Estimated by a model fitted to DFT

{"compound": "4H-SiC", "space_group": "P63mc", "system": "La on C's site next to Sb on Si's site", "method": "ML-estimated HSE06", "remark": "shallow levels aren't counted", "transition level above valence band (+4/+3) [eV]": 0.02}
{"compound": "monoclinic hafnium oxide", "space_group": "P2_1/c, monoclinic", "system": "complex formed by a Cd-on-Hf substitution and a Si-on-Hf substitution", "method": "ML-estimated HSE06", "remark": "shallow levels aren't counted", "transition level above valence band (-3/-4) [eV]": 5.47}